All results below come from a machine-learned surrogate that estimates what the named method would give; none is a calculation or measurement. Some random noise has been added.

Entry for the hafnium interstitial trapped by the vacancy-dopant cluster B2V in diamond cubic Si (Fd-3m): estimated DFT-HSE06 incremental binding energy (separate cluster and interstitial minus the combined complex, all neutral) = 5.0 eV.
When a single tantalum interstitial bound to a monovacancy with one Sb substituted in its first shell in silicon-I is treated with estimated DFT-HSE06, the attachment energy (one extra neutral interstitial joining a neutral cluster, positive if bound) is 2.8 eV.
Next is the defect in diamond cubic Si made by adding an interstitial tantalum atom to a monovacancy with two Ge substituted in its first shell, where estimated DFT-HSE06 puts the interstitial binding energy (relative to the existing neutral cluster and a distant neutral interstitial, positive if bound) at 3.0 eV.
Property: overall binding energy; system: the dopant-decorated vacancy N2C2V in germanium (Ge) (remark: all defects neutral); estimated DFT-HSE06 value: about 3.5 eV.
For the tantalum interstitial added to a dopant-vacancy complex of composition MgV in Ge, estimated DFT-HSE06 gives the attachment energy (one extra neutral interstitial joining a neutral cluster, positive if bound) as about 3.0 eV.
Turning to the complex formed when a single molybdenum interstitial joins a vacancy decorated with one B on adjacent substitutional sites in diamond-cubic Ge (Fd-3m) (remark: all defects neutral), the estimated DFT-HSE06 interstitial-to-cluster binding energy amounts to 3.95 eV.
If estimated DFT-HSE06 is used for a vacancy with two Sb and one N on neighbouring lattice sites in diamond cubic silicon, the resulting vacancy-dopant cluster binding energy (amount by which the neutral cluster lies below all its isolated neutral parts) is 5.3 eV.
For reference, the estimated DFT-HSE06 interstitial detachment energy (cost of moving the added interstitial far from the cluster, all species neutral) for one hydrogen atom in an interstitial position trapped by a vacancy whose nearest neighbours include four Sb in diamond cubic Si (Fd3̄m) is 0.8 eV.
For the binding energy (positive if they attract) (between neutral defects) for Hf on Si's site next to interstitial Ag in diamond cubic Si (Fd-3m), the estimated DFT-HSE06 value is 2.03 eV.
Q: What is the estimated DFT-HSE06 total complex binding energy (summed formation energies of the neutral constituents minus that of the neutral cluster) for a dopant-vacancy complex of composition AlGa3V in diamond-cubic germanium? A: about 2.3 eV.
For the Ba-Al pair (Ba(Si)–Al(i)) in diamond cubic Si (Fd-3m), the association energy (energy released on pairing) for neutral defects expected from estimated DFT-HSE06 is 3.2 eV.
